Estimated by a model fitted to DFT

We ran ML-HSE06 on the (Hf_{Ga}–C_{Ga}) defect complex in hexagonal gallium mononitride (remark: shallow levels aren't counted) and found that its charge-state transition level (+/0) referenced to the VBM is 3.02 eV. When the (W_{Zr}–Nb_{Zr}) defect complex in monoclinic zirconium(IV) oxide is calculated with estimated HSE06 (remark: shallow levels aren't counted), the charge-state transition level (0/-) referenced to the VBM is 4.42 eV. We ran ML-predicted r2SCAN on indium interstitial migration in polar orthorhombic hafnium(IV) oxide in Pca21, No. 29 (triply positive) and found that its migration barrier is 2.14 eV. We ran ML-predicted HSE06 on a defect pair of the vanadium interstitial and the carbon interstitial in diamond cubic elemental silicon and found that its E_bind (> 0 is attractive) for (C_{i}–vanadium_{i}) (q = 0) formed from C_{i} (q = 0) + vanadium_{i} (q = 0) is 2.29 eV. We ran ML-estimated HSE06 on In on Zr's site next to S on O's site in HfZrO4 in Pc (an ordered alloy) and found that its E_bind (> 0 is attractive) for (In_{Zr}–S_{O}) (q = +1) formed from In_{Zr} (q = -1) + S_{O} (q = +2) is 0.8 eV. We ran surrogate HSE06 on the (O_{i}–Sc_{Al}) defect complex in alpha-aluminum(III) oxide and found that its E_bind (> 0 is attractive) for EF = Ev + Eg/2 is 0.6 eV. When C on O's site next to Re on Zr's site in ZrSiO4 in I41/amd is calculated with ML-predicted HSE06 (remark: shallow levels aren't counted), the charge-state transition level (6+/5+) referenced to the VBM is 1.48 eV. When the (C_{i}–Hf_{In}) defect complex in bixbyite diindium trioxide in Ia-3, No. 206 is calculated with ML-HSE06, the E_bind (> 0 is attractive) for (Hf_{In}–C_{i}) (q = +1) formed from Hf_{In} (q = +1) + C_{i} (q = 0) is 0.31 eV.